Machine-learning estimates, not calculations

monoclinic ZrO2, C at an O site next to a Li atom occupying a Zr site / ML-HSE06 / binding energy (positive if they attract) (between neutral defects) 7.8 eV